Estimates, from a fitted model

Columns: ML-estimated energy gap [electronvolts]; ML-estimated static relative permittivity
Ag3AlS3 (silver aluminum sulfide) 2.11 11.2
Na4BeSb2 1.53 10.6
Ba0.97Eu0.03Al12S19 (barium europium aluminum sulfide) 3.75 11.8
Ti0.96Mn0.04O2 (titanium manganese oxide) 3.08 58
Cs3Ru1.95Sb0.05Cl9 1.58 6.2
BaMn0.75Zn0.25SbF 0.81 15.3
Mo0.96Te0.04O3 2.90 18.6
Ge0.03Ca0.99Se0.97Te0.01 3.75 10.9
Zn0.83Fe0.17O (zinc iron oxide) 3.27 9.3
Ba0.98Sr0.02S (barium strontium sulfide) 3.78 11.8
Y0.1Lu0.9ScFe2O6 1.83 25.0
FePb3S4Br 1.10 31.2
Y3InCuSe7 (yttrium indium copper selenide) 1.67 14.4
Y3AgSnSe7 (yttrium silver tin selenide) 1.69 16.1
Rb2Te4.92Pt0.08 0.83 15.9
Gd2.85Sc0.15InO6 4.68 13.3
LiCa2Ni2N3 (lithium calcium nickel nitride) (C2/c) 0.67 15.4
Na10In3Sb3Se6S11 2.28 14.1
Li4.2Ga0.8TeO6 4.74 11.4
InP0.9Sb0.1 1.12 13.5
WO2.5F0.5 3.44 52
Cs0.99Tl0.01Er2Na3Se5 2.40 11.1
RuSi0.64Ge0.36 0.25 47.8
CaW2Cl14 (calcium tungsten chloride) 2.72 5.4